# Neural-network predictions for possibly hypothetical materials

Calculations on TaPt₂Se₂N in #139 with ML-r2SCAN yield a shear-wave speed c_s of 1.70 km s⁻¹.

Calculations on UPd₄As₃ in #123 with ML-r2SCAN yield a shear-wave speed c_s of 1.61 km s⁻¹.

With ML-r2SCAN, we obtain for La₃NbP₂S₂ in #166 a shear-wave speed c_s of 2.98 km s⁻¹.

With ML-r2SCAN, we obtain for LaSc₂Zn₂Al₂ in #8 a shear-wave speed c_s of 3.15 km s⁻¹.

With ML-r2SCAN, we obtain for Ca₂BeAs₂ in #139 a shear-wave speed c_s of 2.95 km s⁻¹.

Calculations on Mg₁₄AgZn in #123 with ML-r2SCAN yield a shear-wave speed c_s of 2.68 km s⁻¹.

With ML-r2SCAN+rVV10, we obtain for Ca₄SnSe₅ in #12 a shear-wave speed c_s of 2.82 km s⁻¹.

With ML-r2SCAN, we obtain for IrCd₃ in #194 a shear-wave speed c_s of 1.57 km s⁻¹.

Calculations on Tl₄SnGa₃ in #140 with ML-r2SCAN+rVV10 yield a shear-wave speed c_s of 1.008 km s⁻¹.

With ML-r2SCAN, we obtain for Cu₂PdZn₄ in #65 a shear-wave speed c_s of 2.18 km s⁻¹.

Calculations on La₂Al₁₁Zn₄Ni₄Sb₃Au in #99 with ML-r2SCAN yield a shear-wave speed c_s of 3.01 km s⁻¹.

Calculations on ZrLa₃ in #221 with ML-r2SCAN yield a shear-wave speed c_s of 1.61 km s⁻¹.

Calculations on Ca3AsIn3Ge2 in P-62m with ML-r2SCAN yield a shear-wave speed c_s of 2.36 km s⁻¹.

With ML-r2SCAN, we obtain for Y₃TlS₆ in #36 a shear-wave speed c_s of 2.42 km s⁻¹.

With ML-r2SCAN+rVV10, we obtain for USe₂Br₂ in #144 a shear-wave speed c_s of 1.29 km s⁻¹.

With ML-r2SCAN+rVV10, we obtain for Pm₂₈BeSn₄Hg₇S₁₆ in #25 a shear-wave speed c_s of 2.31 km s⁻¹.

With ML-r2SCAN, we obtain for YGe2 in Cmcm a shear-wave speed c_s of 2.88 km s⁻¹.

With ML-r2SCAN, we obtain for Ca₃Pr₄O₉ in #146 a shear-wave speed c_s of 2.74 km s⁻¹.

Calculations on C₄H₁₂CuNS₅ in #9 with ML-r2SCAN+rVV10 yield a shear-wave speed c_s of 1.74 km s⁻¹.

With ML-r2SCAN, we obtain for ZrV6ZnBi5Se12 in P31m a shear-wave speed c_s of 1.73 km s⁻¹.

With ML-r2SCAN, we obtain for Sr6Rh2Mg in Immm a shear-wave speed c_s of 1.70 km s⁻¹.

Calculations on GaGeB₄Pt₁₀ in #16 with ML-r2SCAN yield a shear-wave speed c_s of 1.76 km s⁻¹.

Calculations on SrLaSeO in #160 with ML-r2SCAN+rVV10 yield a shear-wave speed c_s of 2.57 km s⁻¹.

Calculations on CsGdF4 in P21/m with ML-r2SCAN yield a shear-wave speed c_s of 1.87 km s⁻¹.

With ML-r2SCAN+rVV10, we obtain for Ca2GeO3 in P-3m1 a shear-wave speed c_s of 3.77 km s⁻¹.

Calculations on LiIO₃ in #62 with ML-r2SCAN yield a shear-wave speed c_s of 2.50 km s⁻¹.

With ML-r2SCAN, we obtain for Ca2Zr3Ga4CoGe4Pt5 in P-62m a shear-wave speed c_s of 2.48 km s⁻¹.

Calculations on La2Ag5Al3 in P-4m2 with ML-r2SCAN yield a shear-wave speed c_s of 1.85 km s⁻¹.

Calculations on ScCa4In5 in P4/mmm with ML-r2SCAN yield a shear-wave speed c_s of 2.19 km s⁻¹.

Calculations on Hf4Ru7Si6 in Im-3m with ML-r2SCAN yield a shear-wave speed c_s of 3.40 km s⁻¹.

With ML-r2SCAN, we obtain for InS in #149 a shear-wave speed c_s of 1.86 km s⁻¹.

Calculations on Sr₃SnNb₂(PO₄)₆ in #1 with ML-r2SCAN+U yield a shear-wave speed c_s of 2.99 km s⁻¹.